Machine-learning estimates for possibly hypothetical materials

CeAl2O4Cl (P-1) was studied in ML-r2SCAN+U, where its shear modulus equals 55 GPa.

Sc4C2SbS (P-6m2) was studied in ML-DFT-r2SCAN, where its shear modulus equals 79 GPa.

Within ML-r2SCAN+rVV10, Bi4 S3 (R-3m, no. 166) is found to have a shear modulus of 18.5 GPa.

Within ML-DFT-r2SCAN, TlAl3F10 (Fm-3m) is found to have a shear modulus of 55 GPa.

Within ML-r2SCAN+U, La1 O8 Ru1 V2 (Ima2, no. 46) is found to have a shear modulus of 46.7 GPa.

Ca3 Cl13 Fr6 I8 (C2, no. 5) was studied in ML-r2SCAN+rVV10, where its shear modulus equals 5.7 GPa.

Al9 Ba1 Ni1 (P6_3/mmc, no. 194) was studied in ML-DFT-r2SCAN, where its shear modulus equals 41.4 GPa.

Ba6 Cu1 Ga18 Ni3 Pd6 (Immm, no. 71) was studied in ML-DFT-r2SCAN, where its shear modulus equals 31.3 GPa.

Mo3 O18 Pu1 Sb2 Sr6 (P2_1/c, no. 14) was studied in ML-r2SCAN+U, where its shear modulus equals 69 GPa.

Pd1 Si4 Zn1 (P4/mmm, no. 123) was studied in ML-DFT-r2SCAN, where its shear modulus equals 23.9 GPa.

Within ML-r2SCAN+rVV10, Mg2PdPtO4 (P4/mmm) is found to have a shear modulus of 61 GPa.

Au3 I2 Ni3 Sn4 (P-3m1, no. 164) was studied in ML-DFT-PBEsol, where its shear modulus equals 16.6 GPa.

Dy1 Fe10 Re2 (Immm, no. 71) was studied in ML-DFT-r2SCAN, where its shear modulus equals 79 GPa.

C7 Pt2 Ta8 (R-3m, no. 166) was studied in ML-DFT-r2SCAN, where its shear modulus equals 139 GPa.

Within ML-DFT-r2SCAN, Sc2 Sn1 Ti5 (I4/mmm, no. 139) is found to have a shear modulus of 46.7 GPa.

Al1 Cd2 K1 Te4 (Pmn2_1, no. 31) was studied in ML-DFT-r2SCAN, where its shear modulus equals 9.9 GPa.

Within ML-r2SCAN+rVV10, As3 Ge1 Rb1 Si2 (P6_3/m, no. 176) is found to have a shear modulus of 12.6 GPa.

Within ML-DFT-r2SCAN, Cu1 Ga1 Ti1 (Cmcm, no. 63) is found to have a shear modulus of 71 GPa.

Within ML-DFT-r2SCAN, Lu2 Mo1 O8 W1 (Fd-3m, no. 227) is found to have a shear modulus of 111 GPa.

Within ML-DFT-r2SCAN, GdAlHg (P-62m) is found to have a shear modulus of 46.5 GPa.

Within ML-DFT-PBEsol, N6 Rb1 Ti5 (P-3m1, no. 164) is found to have a shear modulus of 128 GPa.

Mn5Cr(MoO4)6 (P1) was studied in ML-r2SCAN+U, where its shear modulus equals 42.2 GPa.

Within ML-DFT-r2SCAN, Cu2 Ni9 Zn1 (R3m, no. 160) is found to have a shear modulus of 87 GPa.

Within ML-DFT-r2SCAN, Co2NiZn (P4mm) is found to have a shear modulus of 82 GPa.